At the ML-r2SCAN+U level, BiFe2F6 (P42/mnm) shows an electron effective mass along the c axis of 1.55 m_0.

According to ML-r2SCAN, CdTiS3 (Pnma) has an electron effective mass along the c axis of 4.7 m_0.

At the ML-r2SCAN+rVV10 level, trigonal V₃SeCl₇ (P3m1, #156) shows an electron effective mass along the c axis of 15.5 m_0.

At the ML-r2SCAN level, Ga3RhS6 (R-3) shows an electron effective mass along the c axis of 0.72 m_0.

At the ML-r2SCAN level, triclinic Sr₁₀N₅Br₄I (P1, #1) shows an electron effective mass along the c axis of 0.53 m_0.

According to ML-r2SCAN+rVV10, hexagonal Ba₅N₃H (P6₃/mcm, #193) has an electron effective mass along the c axis of 0.67 m_0.

According to ML-r2SCAN, tetragonal CaBi₂O₄ (I4₁, #80) has an electron effective mass along the c axis of 0.83 m_0.

At the ML-r2SCAN+rVV10 level, orthorhombic Ca₅Se₄O (Immm, #71) shows an electron effective mass along the c axis of 0.66 m_0.

According to ML-r2SCAN+rVV10, rhombohedral Ag₂LuInCl₆ (R3, #146) has an electron effective mass along the c axis of 0.70 m_0.

According to ML-r2SCAN, trigonal Pr₄O₄(AsO₄)Cl (P3, #143) has an electron effective mass along the c axis of 0.65 m_0.

At the ML-r2SCAN+rVV10 level, orthorhombic C₆F₁₃LaN₂ (Cmc2₁, #36) shows an electron effective mass along the c axis of 6.7 m_0.

According to ML-r2SCAN, monoclinic Sr₂Zr₇O₁₆ (C2/c, #15) has an electron effective mass along the c axis of 3.0 m_0.

According to ML-r2SCAN, trigonal Si₂Ge₃C₅ (P3m1, #156) has an electron effective mass along the c axis of 0.69 m_0.

At the ML-r2SCAN+rVV10 level, orthorhombic K₂CuCl₄ (Pnma, #62) shows an electron effective mass along the c axis of 18.0 m_0.

At the ML-r2SCAN level, Tb3Mg3PbF17 (Immm) shows an electron effective mass along the c axis of 3.6 m_0.

At the ML-r2SCAN level, orthorhombic Gd₂NbO₅F (Pca2₁, #29) shows an electron effective mass along the c axis of 4.5 m_0.

At the ML-r2SCAN level, orthorhombic MnGeSi₂N₅ (Pmm2, #25) shows an electron effective mass along the c axis of 3.9 m_0.

According to ML-r2SCAN, LaScInGaO6 (P3m1) has an electron effective mass along the c axis of 0.48 m_0.

At the ML-r2SCAN+rVV10 level, SrS2 (I4/mcm) shows an electron effective mass along the c axis of 1.57 m_0.

According to ML-r2SCAN+rVV10, rhombohedral Ge₃Ir₂Se₃ (R3̄, #148) has an electron effective mass along the c axis of 0.64 m_0.

At the ML-r2SCAN level, rhombohedral ScTaNi₂Sn₂ (R3m, #160) shows an electron effective mass along the c axis of 0.77 m_0.

At the ML-r2SCAN+rVV10 level, monoclinic (H₃O)₂ZrF₆ (C2/c, #15) shows an electron effective mass along the c axis of 12.0 m_0.

According to ML-r2SCAN+rVV10, Cs(H2)(SH) (Pmc21) has an electron effective mass along the c axis of 0.75 m_0.

According to ML-r2SCAN, CuTi2O2(VO4)2 (P21/c) has an electron effective mass along the c axis of 5.0 m_0.